# Learned estimates of DFT results for known or invented materials (not simulated directly)

Q: What does ML-r²SCAN with HSE06 band edges give for a Te-for-Sb substitution in Na3SbO3 in I-43m, #217 (remark: further charges may be stable)?
A: The donor level (+/0) above Ev is 2.84 eV.

Q: What does ML-r²SCAN+rVV10 give for amorphous P5Si4Se91 (remark: a learned potential made the glass)?
A: The modulus of elasticity is 11.8 GPa.